Machine-learning estimates, not calculations

Q: What does ML-estimated HSE06 give for Sn on Hf's site next to interstitial C in monoclinic HfO2 (remark: shallow levels aren't counted)?
A: The ε(+1/0) − E_V is 3.05 eV.

Task: estimate the estimated HSE06 result for an extra, interstitial O atom beside Sc on the Zr site in HfZrO4 (Pc) (an ordered alloy) (remark: shallow levels aren't counted).
Answer: (-1/-3) level measured from the valence band maximum 2.46 eV

Q: What does surrogate HSE06 give for interstitial beryllium next to a Cr_i interstitial in diamond cubic Si?
A: The association energy for Be_i(0) + Cr_i(+1) → Be_i–Cr_i(+1) is 0.85 eV.

Task: estimate the ML-estimated r2SCAN result for the +5 state of Nb(i) in monoclinic ZrO2.
Answer: activation energy for migration 2.16 eV

Task: estimate the surrogate HSE06 result for a single Ta atom replacing Y paired with substitutional La on the Y site at nearest-neighbour distance in cubic Y2O3 (Ia-3).
Answer: binding energy (positive if they attract) (La_Y(0) + Ta_Y(0) → La_Y–Ta_Y(0)) 0.21 eV

Task: estimate the ML-HSE06 result for the nearest-neighbour configuration of one Be atom in an interstitial position and an extra Co atom between lattice sites in 4H-SiC (remark: shallow levels aren't counted).
Answer: E_C − ε(+3/+1) 1.93 eV

Task: estimate the estimated HSE06 result for an interstitial O atom as a nearest neighbour of substitutional C on the Ga site in wurtzite GaN (remark: shallow levels aren't counted).
Answer: +3/+2 thermodynamic level (from VBM) 0.11 eV

Q: What does ML-predicted HSE06 give for the C_i-Ni_i complex in theta-Al2O3?
A: The energy gain upon C_i(+1) + Ni_i(+2) → C_i–Ni_i(+3) is -0.86 eV.

Task: estimate the estimated HSE06 result for the Fe_Si-Li_i pair in low quartz (SiO2).
Answer: binding energy with pair and constituents neutral 6.53 eV

Q: What does surrogate HSE06 give for the nearest-neighbour pair of substitutional C on the O site and interstitial Cu in β-Ga2O3 (remark: shallow levels aren't counted)?
A: The +1/-1 thermodynamic level (from VBM) is 3.11 eV.

Task: estimate the ML-predicted HSE06 result for substitutional Ag on the Mg sublattice diffusing with a Mg vacancy in the -2 charge state in rock-salt MgO.
Answer: activation energy for migration 2.12 eV

Task: estimate the ML-HSE06 result for the Cl_O-S_O pair in bixbyite In2O3 (remark: shallow levels aren't counted).
Answer: transition level below conduction band (+3/+1) 1.3 eV

Q: What does ML-predicted r2SCAN give for the Te_O-V_O pair in charge state 0 in SrTiO3 (I4/mcm) (tetragonal)?
A: The hopping barrier for long-range diffusion is 2.42 eV.

Task: estimate the ML-estimated HSE06 result for a complex of a single Li interstitial and the Sr-on-C substitution at nearest-neighbour separation in C (Fd-3m).
Answer: binding energy (positive if they attract) (Sr_C(-2) + Li_i(+1) → Sr_C–Li_i(-1)) 4.43 eV

Task: estimate the ML-predicted HSE06 result for Mn at a site normally held by Al directly beside one Li atom in an interstitial position in w-AlN.
Answer: reaction energy gain for Mn_Al(0) + Li_i(+1) → Mn_Al–Li_i(+1) 0.26 eV

Q: What does ML-predicted HSE06 give for Al on the Ga site next to interstitial Cr in InGaZnO4 (P2/m) (an ordered alloy) (remark: shallow levels aren't counted)?
A: The +2/+1 level, VBM-referenced is 1.96 eV.

Task: estimate the ML-estimated HSE06 result for C on S's site next to Ga on Mo's site in molybdenite (MoS2) (P63/mmc) (remark: shallow levels aren't counted).
Answer: transition level above valence band (0/-1) 0.33 eV

Q: What does ML-predicted HSE06 give for a Cu_Ga substitution next to substitutional potassium on the gallium sublattice in zinc-blende GaAs (F-43m)?
A: The binding energy for all-neutral constituents is 0.66 eV.

Q: What does surrogate r2SCAN give for P_Ga–V_Ga pair, q = -1 in GaSb (F-43m) (zinc-blende)?
A: The energy barrier for diffusion (excluding formation) is 1.92 eV.

Q: What does surrogate HSE06 give for C on O's site next to F on O's site in A-type La2O3?
A: The energy released by the reaction C_O(+2) + F_O(+1) → C_O–F_O(+3) is -0.18 eV.

Task: estimate the estimated HSE06 result for iron on the silicon site paired with a Fe_Si substitution in β-Si3N4 (remark: shallow levels aren't counted).
Answer: transition level above valence band (-1/-2) 1.8 eV